Estimates for ideal, clean interfaces

1. P-4m2 Si3Ge(110) [diamond structure (100)]/F-43m InAs(100): ML-estimated r2SCAN+rVV10 ideal work of separation 2.04 J/m²
2. P21 Te2O5(001) on R-3m SmSI(0001): ML-estimated r2SCAN+rVV10 ideal work of separation 0.14 J/m²
3. P4/nmm LiOH(001) on Cmc21 Ca3Ti2O7(100): ML-estimated r2SCAN+rVV10 ideal work of separation 0.78 J/m²
4. Pm-3m ScPt(111)/I4/mmm Th2N2Te(101): ML-estimated r2SCAN+rVV10 (remark: this method failed a lab check: work of separation) ideal work of separation 1.52 J/m²
5. Fd-3m TiW(110) [bcc (110)] on P-62m Pt2Ge(10-10): ML-estimated r2SCAN+rVV10 ideal work of separation 4.79 J/m²
6. Mg(0001) on GaN(11−20) (wurtzite structure): ML-estimated r2SCAN+rVV10 (remark: this method failed its lab check) ideal work of separation 1.5 J/m²
7. P6/mmm NdGa2(0001)/Pm-3n Nb3Te(111): ML-estimated r2SCAN+rVV10 ideal work of separation 3.2 J/m²
8. I4/mmm In(101)/Fddd TiSi2(111): ML-estimated r2SCAN+rVV10 ideal work of separation 1.22 J/m²